crystal; space group; theory; average electron effective mass [m0]
Rb3Ac2BiSe6; P63/m; ML-r2SCAN+rVV10; 0.70
C15H16N2OS; #4; ML-r2SCAN+rVV10; 6.0
GaCl6; P-1; ML-r2SCAN+U+rVV10; 9.2
C8H24Cl2CuN4O8; #2; ML-r2SCAN+rVV10; 30
FrKLiI3; Cmcm; ML-r2SCAN+rVV10; 0.34
Y2ScAlS6; #146; ML-r²SCAN; 1.26
C5H9DyN2O8; #20; ML-r2SCAN+rVV10; 6.7
CsLiAl4Sb2Te4; I4mm; ML-r2SCAN+rVV10; 0.37
CuInF6; #12; ML-r2SCAN+rVV10; 16.0
Ba8In5Ta5O27; #164; ML-r²SCAN; 1.84
TlBa6Lu2Ta3O18; #87; ML-r²SCAN; 0.76
Ca3Te2Se; #71; ML-r2SCAN+rVV10; 0.38
AlPoBr; #12; ML-r2SCAN+rVV10; 0.31
Sr2ScAlS5; #36; ML-r²SCAN; 0.71
MgTa2O(P4O13)(P2O7); #12; ML-r²SCAN; 3.0
SrNbAl3Cd2O9; #29; ML-r²SCAN; 0.56
TlMn7O12; Pmc21; ML-HSE06+SOC; 1.72
C9H10Br3NO; #2; ML-r2SCAN+rVV10; 4.8
AgFeGeO4; #82; ML-r²SCAN; 1.10
Li5TaO5; C2/m; ML-r2SCAN, without spin-orbit coupling, over all directions; 1.01
KLi2SbCl6; #121; ML-r2SCAN+rVV10; 1.41
caesium tetrachlorocobaltate; #62; ML-r2SCAN+U+rVV10; 29
CsAgHfSe3; #63; ML-r2SCAN+rVV10; 0.66
dolomite-type BaSn(BO3)2; -; ML-HSE06 with spin-orbit coupling where it matters, over all directions; 0.68
CsLi3I4; #6; ML-r2SCAN+rVV10; 0.39
MnAl2Br2I6; C2/m; ML-r2SCAN+U+rVV10; 2.8
RbTlGeO3; #2; ML-r²SCAN; 0.82
Na2MgCoV2O8; #14; ML-r2SCAN+U; 10.5
SrHfGeO5; #173; ML-r²SCAN; 0.48
Cs2MgBrCl3; Pmc21; ML-r²SCAN; 0.40
C2H3KS4O4; #14; ML-r2SCAN+rVV10; 7.2
KCdRhF6; #74; ML-r²SCAN; 1.99